Machine-learning estimates, not calculations

| Compound | Functional | Remark | Work of separation per unit area [J/m2] |
|---|---|---|---|
| Pm-3m HfIr3(100) on top of P6_3/mmc Ti2GaN(10-11) | ML-predicted r²SCAN+rVV10 | - | 4.63 |
| P63/mmc VP(10-10) on Pnnm CaCl2(100) | ML-predicted r²SCAN+rVV10 | this method failed a lab check: work of separation | 0.35 |